Machine-learning estimates, not calculations

Q: What does ML-r2SCAN+rVV10 give for Nb(110) on TiSi2(111) (C54 structure) (remark: this method has passed no lab check, and failed one on pairs that react)?
A: The work of separation is 3.73 J/m².

Q: What does ML-r2SCAN+rVV10 give for I4/mmm Hf3Te2(001) grown on P-31m SrSb2O6(10-12) (remark: this method failed a lab check: work of separation)?
A: The work of separation is 0.52 J/m².

Q: What does ML-r2SCAN+rVV10 give for Pm-3m NdCd(111) grown on Pm-3m TiIr3(111)?
A: The work of separation is 3.69 J/m².

Q: What does ML-r2SCAN+rVV10 give for Cmc2_1 MoP2(010) grown on C2/m As2Te3(100) (remark: this method failed a lab check: work of separation)?
A: The work of separation is 0.36 J/m².

Task: estimate the ML-r2SCAN+rVV10 result for La(001) on Y2Si2O7(111) (thortveitite structure) (remark: this method failed a lab check: a work of adhesion's change between two substrates).
Answer: work of separation 1.34 J/m²

Task: estimate the ML-r2SCAN+rVV10 result for Sb(0001) on SiO2(100) (rutile structure) (remark: this method failed a lab check: a work of adhesion's change between two substrates).
Answer: work of separation 0.24 J/m²

Q: What does ML-r2SCAN+rVV10 give for CuPd(110) on Nb2C(0001) (anti-CdI2 type) (remark: this method has passed no lab check, and failed one on pairs that react)?
A: The work of separation is 4.65 J/m².

Q: What does ML-r2SCAN+rVV10 give for Cmcm TiSi2(010) grown on F-43m ZnTe(110) (remark: this method failed a lab check: work of separation)?
A: The work of separation is 1.24 J/m².

Task: estimate the ML-r2SCAN+rVV10 result for Cmmm Ta5B6(010) grown on P6_3/mmc Zn(0001).
Answer: work of separation 2.65 J/m²

Q: What does ML-r2SCAN+rVV10 give for P6_3/mmc Zr3Al3C5(0001) grown on Im-3m Li(110)?
A: The work of separation is 2.08 J/m².

Task: estimate the ML-r2SCAN+rVV10 result for P6_3/mmc Re(10-10) grown on Cmcm Fe3Al2Si4(021).
Answer: work of separation 4.74 J/m²

Task: estimate the ML-r2SCAN+rVV10 result for P6_3/mmc Ho(10-10) grown on Pnma SrZrO3(010) (remark: this method failed a lab check: work of separation).
Answer: work of separation 2.01 J/m²